Source of all values: a machine-learned model estimating the named method's output, not calculations or measurements. Some random noise has been added.

The table lists the ML-HSE06 interstitial detachment energy (cost of moving the added interstitial far from the cluster, all species neutral) for the vacancy-dopant cluster As4V in elemental silicon with the Pt interstitial attached as 2.07 eV.
This section concerns Sn on the Si sublattice placed at the LaPd3 (relaxed from COD 1523422)-on-Si(001) interface (remark: an idealized interface), whose best-site segregation energy (interface minus semiconductor interior) in ML-r2SCAN is -0.3 eV.
The ML-HSE06 attachment energy (one extra neutral interstitial joining a neutral cluster, positive if bound) for the Ta_i defect added to a vacancy with three Sn on neighbouring lattice sites in diamond-cubic Ge (Fd-3m) is about 2.44 eV.
Question: For the Au(111)-on-MoN-terminated δ-MoN-type MoN(11-20) interface carrying 1/3 ML of Cl (remark: not checked against measurements), what is the relaxed work of separation (impurity left on the energetically preferred surface) in ML-r2SCAN? Answer: 0.0 J m-2.
ML-r2SCAN segregation energy (minimum dopant energy over interface sites minus its energy within the semiconductor) for Te on the Ge sublattice at the boundary between Ge(001) and a film of HfSi2 (C49) (remark: an idealized interface): -3.1 eV.
Note that the ML-HSE06 incremental interstitial binding energy for one F atom in an interstitial position trapped by a single Te4V defect in α-Ge (remark: all defects neutral) is 1.5 eV.
